Sn (Cmce, #64); ML-PBEsol + SOC; room-temperature resistivity 25.2 μΩ-cm
Ti4P3–AlSb(110) interface; ML-r²SCAN with HSE06 band edges (remark: this method failed a lab check); electron injection barrier 0.93 eV
Cd0.8125Hg0.1875Se/In0.625Al0.1875Ga0.1875As0.75Sb0.25 on a (110) GaSb substrate; ML-HSE06 + SOC (remark: this method failed a lab check); CBO (In0.625Al0.1875Ga0.1875As0.75Sb0.25 relative to Hg0.1875Cd0.8125Se) 0.19 eV
LaInTe3 (Cmc2_1, #36), temperature: 300 K; ML-r²SCAN+rVV10; κ_L (isotopically pure) 1.57 W m⁻¹ K⁻¹
amorphous Si0.87La0.11Sc0.02O1.431N0.336; an ML model of a learned potential; mass per unit volume 2.93 g cm⁻³
Zr2Ni2Al3 (C2/m); ML-DFT-r2SCAN; E_form -0.64 eV per atom
amorphous 74GeO2·26WO3; ML-r²SCAN+rVV10 (remark: a learned potential made the glass); ΔE_form -1.85 eV per atom
amorphous As49Ta40Y11 oxynitride with 6% N; ML-DFT-r2SCAN (remark: a learned potential made the glass); energy of formation per atom -2.45 eV per atom